Approximate values from a learned model for known or invented materials.

According to ML-r2SCAN+rVV10, orthorhombic Tl2ZnSc2O9 (space group #36) has a cohesive energy of 4.64 eV per atom. According to ML-r2SCAN+rVV10, orthorhombic YAlTe3 (space group #40) has a cohesive energy of 4.16 eV per atom. According to ML-r²SCAN, orthorhombic Ti5Ge2Si2 (space group #62) has a cohesive energy of 5.27 eV per atom. According to ML-r²SCAN, tetragonal RhFeAu6 (space group #123) has a cohesive energy of 3.77 eV per atom. At the ML-r²SCAN level, Cd4MgTe2Se3 (space group R3m) shows a cohesive energy of 2.60 eV per atom. According to ML-r²SCAN, triclinic TiGe4O10 (space group #2) has a cohesive energy of 5.36 eV per atom. At the ML-r²SCAN level, orthorhombic Mg2AlSbN4 (space group #31) shows a cohesive energy of 4.39 eV per atom. According to ML-r²SCAN, orthorhombic RbSbWO6 (space group #46) has a cohesive energy of 5.23 eV per atom. At the ML-r2SCAN+rVV10 level, trigonal Fr2RbY2Cl9 (space group #150) shows a cohesive energy of 4.24 eV per atom. According to ML-r2SCAN+rVV10, monoclinic LiRb2BiBr6 (space group #14) has a cohesive energy of 2.98 eV per atom. At the ML-r2SCAN+rVV10 level, orthorhombic CuSb3Au5Se5 (space group #67) shows a cohesive energy of 3.29 eV per atom. According to ML-r²SCAN, orthorhombic La2Pd6Zn (space group #71) has a cohesive energy of 4.53 eV per atom.